# Learned estimates of DFT results for known or invented materials

At the ML-r2SCAN+rVV10 level, Si25.5Hf11.5O40.9N22 glass (remark: a learned potential made the glass) shows a ρ of 4.85 g/cm³.

According to ML-r²SCAN, Ta3V on amorphous ZrO2 with 7 O/nm² between them (remark: a learned potential made the glass; this method failed a lab check) has an EWF of 3.99 eV.